Machine-learning estimates, not calculations

ML-estimated HSE06 predicts that C occupying one O site directly beside Ti on the Zr sublattice in HfZrO4 (space group Pc) (an ordered alloy) (remark: shallow levels aren't counted) has a +4/+2 level relative to the VBM of 2.71 eV.